# A fitted model's guesses for materials that may not exist (not simulated directly)

formula  space group  functional  free-carrier plasma frequency [eV]
La5Ru2Au  I4/mcm  ML-r2SCAN meta-GGA  2.34